At the ML-HSE level, rhombohedral MgSi2O2 (space group R-3m) shows an E_f of -1.83 eV per atom.
According to ML-GGA-PBEsol, MgCu4Si2 (space group P42/mnm) has an E_f of -0.13 eV per atom.
At the ML-r²SCAN level, hexagonal Nb2Zn3Al (space group P6_3/mmc) shows an E_f of -0.32 eV per atom.
According to ML-r²SCAN, orthorhombic HfTi2Zn10Pd6Pt5 (space group Cmc2_1) has an E_f of -0.65 eV per atom.
At the ML-r²SCAN+rVV10 level, monoclinic GeSb2Se6 (space group P2_1/m) shows an E_f of -0.20 eV per atom.
According to ML-r²SCAN, orthorhombic Sc2PtAl (space group Pmm2) has an E_f of -0.89 eV per atom.
According to ML-r²SCAN, Ba3ScBi3 (space group I4mm) has an E_f of -1.09 eV per atom.
According to ML-r²SCAN, tetragonal Ba3Ir2In (space group P4/mmm) has an E_f of -0.18 eV per atom.
At the ML-r²SCAN level, monoclinic CaMgBeCd2O5 (space group P2_1) shows an E_f of -2.25 eV per atom.
According to ML-r²SCAN+rVV10, monoclinic Sc4Se3S2 (space group C2/m) has an E_f of -2.06 eV per atom.
At the ML-HSE level, orthorhombic ZrNb2O6 (space group Pbcn) shows an E_f of -2.95 eV per atom.
At the ML-r²SCAN+U level, monoclinic Pr8Co3Ni3O20 (space group Cm) shows an E_f of -2.70 eV per atom.
According to ML-r²SCAN, monoclinic TaNbOs8 (space group C2) has an E_f of -0.11 eV per atom.
At the ML-r²SCAN level, Y4O5 (space group P-43m) shows an E_f of -3.41 eV per atom.
According to ML-r²SCAN, trigonal TlGaSiO4 (space group P31c) has an E_f of -2.26 eV per atom.
According to ML-r²SCAN, Mg3Fe3Ni3Ir6Rh5 (space group F-43m) has an E_f of -0.18 eV per atom.